Machine-learning estimates, not calculations

At the ML-estimated r²SCAN+rVV10 level, I4/mcm Nb5Si3(101) on P-62m Pt2Ge(11-21) shows a work of separation of 4.05 J/m².

According to ML-estimated r²SCAN+rVV10, P63/mmc Co(10-11) on Pnma InSbS3(001) (remark: this method failed a lab check: work of separation) has a work of separation of 2.21 J/m².

At the ML-estimated r²SCAN+rVV10 level, KHgF3(100) grown on CsH(100) shows a work of separation of 1.93 J/m².

According to ML-estimated r²SCAN+rVV10, CoSi2(111) grown on AgScO2(01-12) (remark: this method failed a lab check: work of separation) has a work of separation of 1.51 J/m².

According to ML-estimated r²SCAN+rVV10, a Re(0001) coating on WO2(111) (remark: this method has passed no lab check, and failed one on pairs that react) has a work of separation of 2.82 J/m².

According to ML-estimated r²SCAN+rVV10, I4/mcm Pt3Ge(211) on P6222 NbGe2(10-11) has a work of separation of 3.22 J/m².

According to ML-estimated r²SCAN+rVV10, P63/mcm Sc5Si3(10-10) on Pm-3m RbAu(110) (remark: this method failed a lab check: work of separation) has a work of separation of 1.47 J/m².

According to ML-estimated r²SCAN+rVV10, ferroelectric orthorhombic ZrO2(110) grown on tetragonal HfO2(100) has a work of separation of 3.38 J/m².

At the ML-estimated r²SCAN+rVV10 level, P21/m ZrTe3(10-1) on I-42d CdGeAs2(100) (remark: this method failed a lab check: work of separation) shows a work of separation of 0.49 J/m².

At the ML-estimated r²SCAN+rVV10 level, ScAl3N4(010) [wurtzite (11-20)] grown on hexagonal GaN(11-20) shows a work of separation of 4.29 J/m².

At the ML-estimated r²SCAN+rVV10 level, P4/mmm MnPt(101) on Fm-3m ScSe(100) shows a work of separation of 1.93 J/m².

At the ML-estimated r²SCAN+rVV10 level, I41/amd Zr9S2(001) on Fm-3m HfN(100) shows a work of separation of 3 J/m².

At the ML-estimated r²SCAN+rVV10 level, Os(0001) grown on InPO4(010) (remark: this method failed a lab check: work of separation) shows a work of separation of 1.24 J/m².

According to ML-estimated r²SCAN+rVV10, YB2(10-10) grown on Pd(100) has a work of separation of 4.73 J/m².

According to ML-estimated r²SCAN+rVV10, Mo(110) grown on CdTe(100) (remark: this method failed a lab check: work of separation) has a work of separation of 1.92 J/m².

At the ML-estimated r²SCAN+rVV10 level, CaZrO3(100) grown on OsSb2(110) shows a work of separation of 0.65 J/m².

According to ML-estimated r²SCAN+rVV10, SrCaSn(100) grown on B(01-12) has a work of separation of 2.06 J/m².

At the ML-estimated r²SCAN+rVV10 level, TmTl(110) grown on Nb(110) shows a work of separation of 2.81 J/m².

At the ML-estimated r²SCAN+rVV10 level, TaSb2(001) grown on Cr2O3(01-12) (remark: this method failed a lab check: work of separation) shows a work of separation of 2.84 J/m².

According to ML-estimated r²SCAN+rVV10, Pnma BeAl2O4(100) on Ima2 Sr2In2O5(100) has a work of separation of 2.13 J/m².

At the ML-estimated r²SCAN+rVV10 level, R-3m Pt3Te4(0001) on P42/nmc HfO2(001) (remark: this method failed a lab check: work of separation) shows a work of separation of 0.44 J/m².

At the ML-estimated r²SCAN+rVV10 level, FeSn(20-21) grown on CdP2(100) (remark: this method failed a lab check: work of separation) shows a work of separation of 1.14 J/m².

At the ML-estimated r²SCAN+rVV10 level, Sr2Ta2O7(010) grown on BP(110) shows a work of separation of 0.39 J/m².

According to ML-estimated r²SCAN+rVV10, R-3m KSmS2(10-11) on I-42d ZnGeP2(110) has a work of separation of 0.46 J/m².

At the ML-estimated r²SCAN+rVV10 level, Cc Ga2Se3(010) on R-3m CdCl2(0001) shows a work of separation of 0.16 J/m².

At the ML-estimated r²SCAN+rVV10 level, P63/mmc ScAl3C3(0001) on Fm-3m CaF2(111) shows a work of separation of 1.07 J/m².

According to ML-estimated r²SCAN+rVV10, NiSi(011) grown on Sr2NI(10-11) (remark: this method failed a lab check: work of separation) has a work of separation of 0.77 J/m².

At the ML-estimated r²SCAN+rVV10 level, P4/mmm FePt(001) on Pm-3m YAg(100) shows a work of separation of 3.73 J/m².

At the ML-estimated r²SCAN+rVV10 level, a Mg(0001) coating on ScB2(10−11) (remark: this method has passed no lab check, and failed one on pairs that react) shows a work of separation of 1.77 J/m².

According to ML-estimated r²SCAN+rVV10, I-42d ZnSiAs2(110) on P-3m1 ZrSe2(0001) has a work of separation of 0.22 J/m².

At the ML-estimated r²SCAN+rVV10 level, TmTl(100) grown on IrAs3(100) (remark: this method failed a lab check: work of separation) shows a work of separation of 3.13 J/m².

According to ML-estimated r²SCAN+rVV10, Nb(110) on Mo-ended MoB2(0001) (rhombohedral MoB2 structure) (remark: this method has passed no lab check, and failed one on pairs that react) has a work of separation of 5.11 J/m².